Values estimated by a neural network for known or invented materials (not first-principles results)

Crystal & Symmetry & Case & Functional & Lattice thermal conductivity κ_l in the absence of isotopic disorder [W m⁻¹ K⁻¹] \\
\hline
Mg3ZnSe4 & P-43m & at 300 K & ML-r2SCAN+rVV10 & 16.1 \\
MnNaAs & P4/nmm & at 300 K & ML-DFT-r2SCAN & 4.5 \\